ML-DFT (r2SCAN) gives the Mn5P3(10-11) surface (P63/mcm) a surface formation energy of 1.25 J/m2.
ML-DFT (r2SCAN) predicts that the Ca2CuVO6(210) surface (Fm-3m) has a surface formation energy of 1.06 J/m2.
ML-DFT (r2SCAN) gives the (101) surface of Y(SeH)2Cl (P21/m) a surface formation energy of 0.14 J/m2.
ML-r2SCAN+rVV10 gives the LuZrO2(02-21) surface (R-3m) a surface formation energy of 1.48 J/m2.
ML-r2SCAN+rVV10 predicts that the NbCu2(10-11) surface (P6/mmm) has a surface formation energy of 2.49 J/m2.
ML-DFT (r2SCAN) gives the Be2Al3BS8(110) surface (P-4) a surface formation energy of 0.65 J/m2.
ML-DFT (r2SCAN) predicts that the (21-31) surface of Y6TiO12 (R-3) has a surface formation energy of 0.87 J/m2.
ML-DFT (r2SCAN) predicts that the (010) surface of NiBeO2 (Pna21) has a surface formation energy of 1.30 J/m2.
ML-DFT (r2SCAN) gives the NaLiVPO6(001) surface (P21) a surface formation energy of 0.39 J/m2.
ML-r2SCAN+U predicts that the KPaTiO5(001) surface (C2/c) has a surface formation energy of 0.76 J/m2.
ML-DFT (r2SCAN) predicts that the Hf7SiO16(100) surface (P-1) has a surface formation energy of 1.30 J/m2.
ML-r2SCAN+rVV10 gives the (101) surface of Mg3Rh2Te2AgSb4 (Pm) a surface formation energy of 0.79 J/m2.
ML-DFT (r2SCAN) predicts that the V2MoC3(001) surface (C2/m) has a surface formation energy of 2.30 J/m2.
ML-DFT (r2SCAN) gives the ZrW2Mn(110) surface (Immm) a surface formation energy of 2.69 J/m2.
ML-DFT (r2SCAN) gives the (10-12) surface of Mn3Ru (P-6m2) a surface formation energy of 1.98 J/m2.
ML-DFT (r2SCAN) gives the (11-21) surface of Y19Sc2Be6Pt9 (P6/mmm) a surface formation energy of 1.23 J/m2.